ML estimates for materials that may not exist (not calculations).

Formula	Theory	Remark	Work of separation [J/m²]
hexagonal MoTe2 (0001) covered by BiFeO3 (11-20), lattice match 2	ML-r2SCAN+rVV10	this method failed a lab check	0.4
HfPdSn (100) covered by Co2Si (100)	ML-r2SCAN+rVV10	this method failed a lab check	3.7
Fd-3m ZrMo2(110) on R-3m RbLaO2(10-14), fit 2	ML-r2SCAN+rVV10	this method failed a lab check	1.6
Nb5B6 (010) covered by TiC (100)	ML-r2SCAN+rVV10	this method failed a lab check	4.2
Al (100) covered by LiCl (100)	ML-r2SCAN+rVV10	this method failed a lab check	0.3
Fm-3m TiN(100) on Pm-3m ThRh3(100), fit 2	ML-r2SCAN+rVV10	this method failed a lab check	3.2
Pm-3m TiRu(111) on Cc Cu2GeSe3(010)	ML-r2SCAN+rVV10	this method failed a lab check	3.2
KInTe2 (110) covered by SrTiO3 (100)	ML-r2SCAN+rVV10	this method failed a lab check	0.5
KMgH3 (110) covered by Nb4AlC3 (0001)	ML-r2SCAN+rVV10	this method failed a lab check	2.0
Cu3Al (100) covered by TiAl3 (101)	ML-r2SCAN+rVV10	this method failed a lab check	3.2
Pm-3m VIr3(100) on P-3m1 Ba3MgNb2O9(01-11)	ML-r2SCAN+rVV10	this method failed a lab check	2.6
Pnma NdScO3(100) on P4/mbm KAlF4(001)	ML-r2SCAN+rVV10	this method failed a lab check	0.4
MgAl2C2 (0001) covered by YH2 (111), lattice match 2	ML-r2SCAN+rVV10	this method failed a lab check	1.0
R-3m Bi2Se3(0001) on Pnma AlO2H(100)	ML-r2SCAN+rVV10	this method failed a lab check	0.3
Bi2Se3 (0001) covered by YGe3 (010)	ML-r2SCAN+rVV10	this method failed a lab check	1.7
tetragonal GeO2 (101) covered by SrO (100)	ML-r2SCAN+rVV10	this method failed a lab check	0.8
Nb3Te4 (11-20) covered by YPt2 (111)	ML-r2SCAN+rVV10	this method failed a lab check	2.0
BAs (110) covered by WP2 (010)	ML-r2SCAN+rVV10	this method failed a lab check	1.4
zinc-blende BN (110) covered by MgAg (100), lattice match 2	ML-r2SCAN+rVV10	this method failed a lab check	0.9
P-3m1 SiTe2(0001) on P41212 TeO2(101)	ML-r2SCAN+rVV10	this method failed a lab check	0.2
I4/mmm Ba4Sb2O(001) on P63/mmc MoSe2(0001)	ML-r2SCAN+rVV10	this method failed a lab check	0.4
Cu2CdGeSe4 (001) covered by HfC (100)	ML-r2SCAN+rVV10	this method failed a lab check	1.0
Cu2ZnSnS4 (100) covered by MgTe (11-20)	ML-r2SCAN+rVV10	this method failed a lab check	0.7
F-43m SiC(100) on I4/mmm K2UO4(001)	ML-r2SCAN+rVV10	this method failed a lab check	1.3
Ca3WO6 (001) covered by CsF (100)	ML-r2SCAN+rVV10	this method failed a lab check	1.0
LaCuOSe (100) covered by ZnSnP2 (100)	ML-r2SCAN+rVV10	this method failed a lab check	0.7
Ca2Al2O5 (010) covered by CuInSe2 (110)	ML-r2SCAN+rVV10	this method failed a lab check	1.2
Ag3PO4 (110) covered by ZrGeTe4 (010)	ML-r2SCAN+rVV10	this method failed a lab check	0.6
Ca3BiN (110) covered by Cs2Se3 (010)	ML-r2SCAN+rVV10	this method failed a lab check	0.7
Ti2AlC (0001) covered by SrNbO3 (010)	ML-r2SCAN+rVV10	this method failed a lab check	3.2
MoSi2 (001) covered by As2Se3 (010)	ML-r2SCAN+rVV10	this method failed a lab check	1.0
Zr3Al3C5 (0001) covered by Tl (10-10)	ML-r2SCAN+rVV10	this method failed a lab check	1.6